Surrogate-model predictions

## monoclinic HfO2, nearest-neighbour configuration of interstitial Cu and substitutional Te on the O site
estimated HSE06 results
complex binding energy, Te_O(+2) + Cu_i(+2) → Te_O–Cu_i(+4): -0.4 eV

## alpha-quartz SiO2 (space group P3221), V_O-Na_i complex
ML-estimated HSE06 results
defect-pair binding energy for v_O(0) + Na_i(+1) → v_O–Na_i(+1): -0.02 eV

## 4H-SiC, one Sc atom in place of a host C atom next to substitutional Zn on the C site
ML-HSE06 results
binding energy when E_F lies at the conduction band's bottom: -0.57 eV

## corundum (Al2O3), one Y atom in place of a host Al atom adjacent to F at an interstitial site
surrogate HSE06 results
pair binding energy at total charge +2: 0.35 eV

## silicon, Ag_Si-Ag_Si complex
ML-estimated HSE06 results
E_B (neutral): 1.71 eV